Machine-learning estimates, not calculations

Ba3SnO (110) [Pm-3m]/AlAs (100) [F-43m] interface; ML-r2SCAN+rVV10 (remark: this method failed a lab check: work of separation); work of separation (WoS) 1.29 J m-2
Fm-3m Al(110) on P63/mmc Ru(0001); ML-r2SCAN+rVV10; work of separation (WoS) 3.76 J m-2